According to ML-r²SCAN, CaCo2B2 (I4/mmm) has a bulk resistivity at room temperature of 18.3 μΩ·cm.
According to ML-r²SCAN+rVV10, the RuAl(110)/monolayer Sb2Te3 contact has a work of separation without relaxation of 2.36 J m-2.
At the ML-r²SCAN level, Rb2Sr3ThF12 (P-4m2) shows an elastic shear modulus of 27.0 GPa.
According to ML-r²SCAN with HSE06's shift, amorphous Zr19.8La16.2O64 (remark: a learned potential made the glass; this method failed a lab check) has a predicted Tauc gap of 5.21 eV.
At the ML-r²SCAN+U level, Ba2CaCuV2F14 (P-1) shows an electron effective mass m* of 30 m₀.
At the ML-r²SCAN level, amorphous SiO2/HfO2 with an oxide layer of 75% Eu and 25% Nd (remark: a learned potential made the glass; this method failed a lab check; the HfO2 is largely crystalline) shows a gate threshold voltage shift of -0.445 V.
According to ML-r²SCAN+rVV10, C14H28SnN2O12S2 (P-1) has a ΔHf of -0.54 eV/atom.
According to ML-r²SCAN, a LiSmBi2(110) slab (P4/nmm) has an electron work function of 3.95 eV.
At the ML-r²SCAN+rVV10 level, rhombohedral KLaTe2(10-14) on a cubic LaAlO3(110) substrate (remark: this method failed a lab check) shows a work of separation W_sep of 0.75 J m-2.
At the ML-r²SCAN level, Ca12FeMn3Zr16O48 (P1) shows a bulk modulus of 153 GPa.
At the ML-HSE06 with spin–orbit coupling level, the CdS0.25Se0.375Te0.375/MgTe heterojunction on CdSe0.75Te0.25(001) (remark: this method failed a lab check) shows a CBO (MgTe − CdS0.25Se0.375Te0.375) of 1.55 eV.
According to ML-r²SCAN+U, ZnCrAs2O7 (P-1) has an electron effective mass m* of 0.43 m₀.